Estimated by a model fitted to DFT

## α-quartz GeO2 (P3121, #152), Zn_Ge–S_O pair
estimated HSE results
remark: shallow levels aren't counted
ε(1−/2−) − Ev: 3.63 eV

## quartz (SiO2) (P3221, #154), Na_i–As_Si pair
ML-HSE results
remark: shallow levels aren't counted
ε(1+/0) − Ev: 3 eV

## h-BN (P63/mmc), Li on B's site next to O on N's site
ML-estimated HSE results
remark: shallow levels aren't counted
ε(0/1−) − Ev: 1.53 eV

## anatase TiO2 (I41/amd, #141), Y_Ti–Si_Ti pair
surrogate HSE results
remark: shallow levels aren't counted
ε(0/1−) − Ev: 1.11 eV

## Al1 N1, Se_N–Sc_Al pair
ML-predicted HSE results
remark: shallow levels aren't counted
ε(1+/0) − Ev: 4.93 eV

## baddeleyite (ZrO2), N_O–C_Zr pair
ML-estimated HSE results
remark: shallow levels aren't counted
ε(4+/3+) − Ev: 1.21 eV

## cubic diamond (C), interstitial vanadium next to a lattice vacancy
ML-predicted HSE results
remark: shallow levels aren't counted
ε(2+/1+) − Ev: 0.37 eV

## monoclinic Ga2O3, Na_Ga–Li_Ga pair
surrogate HSE results
remark: shallow levels aren't counted
ε(3−/4−) − Ev: 2.99 eV

## Ga1 N1, O_i–P_N pair
ML-predicted HSE results
remark: shallow levels aren't counted
ε(0/2−) − Ev: 2.67 eV

## 2H-WS2 (P63/mmc), Sc on W's site next to Y on W's site
ML-predicted HSE results
remark: shallow levels aren't counted
ε(1−/2−) − Ev: 0.78 eV

## cubic CaF2, Na_i–Ga_F pair
surrogate HSE results
remark: shallow levels aren't counted
ε(5+/3+) − Ev: 3.01 eV

## rutile SnO2 (P42/mnm), Be on Sn's site next to Ca on Sn's site
surrogate HSE results
remark: shallow levels aren't counted
ε(1−/2−) − Ev: 1.62 eV

## theta-Al2O3, H_i–C_i pair
ML-predicted HSE results
remark: shallow levels aren't counted
ε(1−/3−) − Ev: 6.03 eV

## baddeleyite-type HfO2, Lu_Hf–Al_Hf pair
ML-predicted HSE results
remark: shallow levels aren't counted
ε(0/2−) − Ev: 1.43 eV

## Si, Cl_i–Be_i pair
ML-estimated HSE results
remark: shallow levels aren't counted
ε(1+/0) − Ev: 1.13 eV

## 4H-SiC (P63mc, #186), Cr_i–C_Si pair
ML-estimated HSE results
remark: shallow levels aren't counted
ε(2+/1+) − Ev: 1.04 eV

## diamond-cubic Ge (Fd-3m), O on Ge's site next to Si on Ge's site
ML-predicted HSE results
remark: shallow levels aren't counted
ε(2+/1+) − Ev: 0.05 eV

## O1 Zn1, Be_Zn–Ag_Zn pair
ML-estimated HSE results
remark: shallow levels aren't counted
ε(0/1−) − Ev: 1.26 eV

## Ga1 In1 O4 Zn1 (P2/m, #10), V_Zn–Ge_Ga pair, an ordered alloy
surrogate HSE results
remark: shallow levels aren't counted
ε(2+/1−) − Ev: 0.84 eV

## alpha-BeO, H_i–Lu_Be pair
ML-estimated HSE results
remark: shallow levels aren't counted
ε(0/2−) − Ev: 8.91 eV

## Hf1 O4 Zr1 (Pc, #7), La_Zr–Ag_Zr pair, an ordered alloy
estimated HSE results
remark: shallow levels aren't counted
ε(1+/0) − Ev: 0.54 eV

## cubic BAs (F-43m), Cu on B's site next to Re on B's site
surrogate HSE results
remark: shallow levels aren't counted
ε(1+/0) − Ev: 0.36 eV

## Mg1 O1, N_O–Li_Mg pair
ML-estimated HSE results
remark: shallow levels aren't counted
ε(1−/2−) − Ev: 3.29 eV

## sinoite (Si2N2O), Li_i–Ca_Si pair
ML-estimated HSE results
remark: shallow levels aren't counted
ε(0/1−) − Ev: 1.61 eV